Crystal  Space group  System  Theory  Remark  Result
Al host with H solute at T = 550 K  -  -  ML-DFT (r2SCAN)  -  free energy of segregation to grain boundaries -0.20 eV
monoclinic Tl<sub>2</sub>In<sub>3</sub>I<sub>5</sub>  No. 12  -  ML-r2SCAN and r2SCAN+rVV10  -  static dielectric constant 29.3
monoclinic Ag<sub>2</sub>CuMnO<sub>4</sub>  No. 12  -  ML-hybrid DFT (HSE06)  -  predicted band gap 1.73 eV
CaPdO4  C2/m  -  ML-r2SCAN+U+rVV10  -  hole mass 3.8 m_e
Re(0001) bonded to CrB-type TaB(111)  -  -  ML-r2SCAN+rVV10  this method failed a lab check  work of separation 5.31 J/m²
P63/mmc WS2(0001) on P63/mmc LaSeF(10-10)  -  -  ML-r2SCAN+rVV10 with HSE06 band edges  -  valence offset (film less substrate) -0.03 eV
Ti<sub>0.64</sub>Ge<sub>0.19</sub>B<sub>0.17</sub>O<sub>1.915</sub> glass  -  -  ML-DFT (r2SCAN)  a learned potential made the glass  static dielectric constant 16.9
Zn2YSbO6  R-3  (31-42) surface, from the bulk band edges  ML-DFT (r2SCAN)  -  ionization potential 6.76 eV
grossular (Ca<sub>3</sub>Al<sub>2</sub>Si<sub>3</sub>O<sub>12</sub>)  -  substitutional Cr impurity at the Si site (Cr<sub>Si</sub>)  ML-hybrid DFT (HSE06)  further charges may be stable  transition level above valence band (+1/0) 1.68 eV
orthorhombic AlB  No. 63  -  ML-r2SCAN+rVV10  -  plasma frequency 8.61 eV
tetragonal Ca<sub>5</sub>In<sub>2</sub>Sn  No. 140  neutral Sn vacancy (V<sub>Sn</sub>), Sn-rich limit  ML-DFT (r2SCAN)  -  formation energy 2.91 eV
amorphous As54Al35Ti11 oxynitride with 29% N  -  -  ML-hybrid DFT (HSE06)  a learned potential made the glass  predicted gap with tail states 3.15 eV